| Compound | Functional | Remark | n-type Schottky barrier height [eV] |
|---|---|---|---|
| LaNi3 on AlN(10-10) | ML-r2SCAN with HSE06 band edges | this method failed a lab check | 2.78 |
| Mo3Ga on ZnO(0001) | ML-r2SCAN with HSE06 band edges | this method failed a lab check | -0.28 |
| interface between PtBi₂ and ZnO (0001) | ML-r2SCAN with HSE06 band edges | this method failed a lab check | -0.46 |
| interface between Ti₂Ga₃ and Ge (110) | ML-r2SCAN with HSE06 band edges | this method failed a lab check | 0.48 |
| interface between Ga and diamond (111) | ML-r2SCAN with HSE06 band edges | this method failed a lab check | 4.33 |
| SrGe on InGaAs2(001) | ML-r2SCAN with HSE06 band edges | this method failed a lab check | -0.37 |
| HfNi2Ga on AlGaN2(10-10) | ML-r2SCAN with HSE06 band edges | this method failed a lab check | 1.66 |
| interface between LaTe and N-terminated diamond (001) | ML-r2SCAN with HSE06 band edges | this method failed a lab check | 3.35 |
| interface between YRh₅ and BAs (110) | ML-r2SCAN with HSE06 band edges | this method failed a lab check | 1.49 |
| interface between ZrPd₃ and Ge (110) | ML-r2SCAN with HSE06 band edges | this method failed a lab check | 0.53 |
| interface between Nb₃Ge and 6H-SiC (0001̄) | ML-r2SCAN with HSE06 band edges | this method failed a lab check | 1.23 |
| Pd3Sn on c-BN(110) | ML-r2SCAN with HSE06 band edges | this method failed a lab check | 2.54 |
| interface between TiIr and β-Ga₂O₃ (010) | ML-r2SCAN with HSE06 band edges | this method failed a lab check | 0.19 |
| interface between NbRh and ZnO (0001̄) | ML-r2SCAN with HSE06 band edges | this method failed a lab check | 0.03 |
| MoRh3 on AlGaAs2(110) | ML-r2SCAN with HSE06 band edges | this method failed a lab check | 0.83 |
| interface between LaPt₅ and Ga₂AsSb (110) | ML-r2SCAN with HSE06 band edges | this method failed a lab check | 0.21 |